Machine-learning estimates, not calculations

A substitutional silicon impurity at the oxygen site neighboring a substitutional boron impurity at the beryllium site in wurtzite beryllium oxide was studied in ML-estimated HSE06, where its association energy (Fermi energy at mid-gap, isolated defects minus complex) equals 3.22 eV.
The silicon self-interstitial neighboring the silicon self-interstitial in diamond cubic silicon (Fd$\bar{3}$m) was studied in surrogate HSE06, where its association energy (neutral pair from neutral constituents, isolated defects minus complex) equals 3.64 eV.
A substitutional sulfur impurity at the germanium site neighboring a substitutional copper impurity at the germanium site in zinc blende SiGe (an ordered alloy) was studied in surrogate HSE06, where its association energy (Cu$_{\mathrm{Ge}}^{2-}$ + S$_{\mathrm{Ge}}^{+}$ → (Cu$_{\mathrm{Ge}}$–S$_{\mathrm{Ge}}$)$^{-}$, isolated defects minus complex) equals 1.53 eV.
S on O's site next to interstitial Cr in cubic Sc2O3 (Ia-3) was studied in ML-HSE06, where its association energy (S$_{\mathrm{O}}^{0}$ + Cr$_{\mathrm{i}}^{3+}$ → (S$_{\mathrm{O}}$–Cr$_{\mathrm{i}}$)$^{3+}$, isolated defects minus complex) equals 0.46 eV.
Within ML-predicted HSE06, an interstitial cobalt atom neighboring a substitutional chlorine impurity at the oxygen site in B4 zinc oxide is found to have an association energy (Cl$_{\mathrm{O}}^{+}$ + Co$_{\mathrm{i}}^{+}$ → (Cl$_{\mathrm{O}}$–Co$_{\mathrm{i}}$)$^{2+}$, isolated defects minus complex) of -0.64 eV.
Within ML-HSE06, a substitutional beryllium impurity at the aluminum site neighboring a substitutional beryllium impurity at the aluminum site in rhombohedral lanthanum aluminate is found to have an association energy (Be$_{\mathrm{Al}}^{0}$ + Be$_{\mathrm{Al}}^{0}$ → (Be$_{\mathrm{Al}}$–Be$_{\mathrm{Al}}$)$^{0}$, isolated defects minus complex) of 0.69 eV.
Within surrogate HSE06, an interstitial hydrogen atom neighboring a substitutional tellurium impurity in germanium-I is found to have an association energy (Fermi energy at mid-gap, isolated defects minus complex) of 1.16 eV.
Within ML-estimated HSE06, a substitutional yttrium impurity at the silicon site neighboring a substitutional arsenic impurity at the silicon site in β-silicon nitride is found to have an association energy (As$_{\mathrm{Si}}^{+}$ + Y$_{\mathrm{Si}}^{0}$ → (As$_{\mathrm{Si}}$–Y$_{\mathrm{Si}}$)$^{+}$, isolated defects minus complex) of 0.41 eV.
Within ML-predicted HSE06, a substitutional lithium impurity at the aluminum site neighboring a substitutional germanium impurity at the aluminum site in α-alumina is found to have an association energy (neutral pair from neutral constituents, isolated defects minus complex) of 5.53 eV.
Within ML-HSE06, the gallium vacancy neighboring a substitutional lithium impurity at the gallium site in cubic gallium arsenide is found to have an association energy (Li$_{\mathrm{Ga}}^{0}$ + V$_{\mathrm{Ga}}^{0}$ → (Li$_{\mathrm{Ga}}$–V$_{\mathrm{Ga}}$)$^{0}$, isolated defects minus complex) of 1.08 eV.
A substitutional indium impurity at the silicon site neighboring a substitutional hafnium impurity at the silicon site in orthorhombic disilicon dinitride oxide (Si$_{2}$N$_{2}$O) (Cmc2$_{1}$) was studied in surrogate HSE06, where its association energy (Hf$_{\mathrm{Si}}^{0}$ + In$_{\mathrm{Si}}^{0}$ → (Hf$_{\mathrm{Si}}$–In$_{\mathrm{Si}}$)$^{0}$, isolated defects minus complex) equals 0.25 eV.
Within surrogate HSE06, the aluminum vacancy neighboring a substitutional phosphorus impurity at the aluminum site in zinc blende aluminum arsenide (F$\bar{4}$3m) is found to have an association energy (P$_{\mathrm{Al}}^{0}$ + V$_{\mathrm{Al}}^{2-}$ → (P$_{\mathrm{Al}}$–V$_{\mathrm{Al}}$)$^{2-}$, isolated defects minus complex) of 1.18 eV.